Surrogate-model predictions

Compound  Method  Remark  W_sep [J/m²]
orthorhombic Ca3GeO(121) covered by cubic ScPt(110)  ML-predicted r2SCAN+rVV10  this method failed a lab check: work of separation  1.2
cubic Fe3O4(111) covered by hexagonal Hf3Al3C5(0001)  ML-predicted r2SCAN+rVV10  -  2.8
cubic TlBr(110) covered by orthorhombic ThS2(100)  ML-predicted r2SCAN+rVV10  -  0.5
cubic SrO(100) covered by hexagonal Re(10-10)  ML-predicted r2SCAN+rVV10  this method failed a lab check: work of separation  1.1
hexagonal SrAg5(0001) covered by tetragonal MnAl(001)  ML-predicted r2SCAN+rVV10  -  2.2
tetragonal ZrAl3(001) covered by hexagonal Os(10-10)  ML-predicted r2SCAN+rVV10  -  5
monoclinic Ni3Sn4(001) covered by cubic LiGa(100)  ML-predicted r2SCAN+rVV10  -  1.6
cubic ThRh3(111) covered by cubic HfIr3(111)  ML-predicted r2SCAN+rVV10  -  5
hexagonal Ti2AlC(0001) covered by hexagonal YSi2(10-11)  ML-predicted r2SCAN+rVV10  -  3.5
TaN(10-10) [P-6m2] covered by cubic LaCd(110)  ML-predicted r2SCAN+rVV10  -  2.3
tetragonal CsN3(100) covered by orthorhombic SrH2(011)  ML-predicted r2SCAN+rVV10  -  0.8
trigonal Ta2C(01-11) covered by tetragonal MnIr(101)  ML-predicted r2SCAN+rVV10  -  4.2
P-1 Mg2V2O7(010) on P-3m1 SrMg2N2(10-11)  ML-predicted r2SCAN+rVV10  -  0.9
C2/m Nb6C5(110) on Pmmn Cu3Al(021)  ML-predicted r2SCAN+rVV10  -  3.2
Pm-3m NdCd(111) on Fm-3m NaCl(110)  ML-predicted r2SCAN+rVV10  this method failed a lab check: work of separation  0.6
P63/mcm Sc5Ge3(10-10) on Im-3m Ta(110)  ML-predicted r2SCAN+rVV10  -  3.9